{"formula": "V2O5", "sg": "Cc", "case": "Mn on V's site", "xc": "ML-r²SCAN with HSE06 band edges", "remark": "further charges may be stable", "E_c − ε(0/-) [eV]": 0.90}
{"formula": "Mg3As2", "sg": "Ia-3", "xc": "ML-r²SCAN", "vibrational free energy F_vib at T = 600 K [meV per atom]": -131}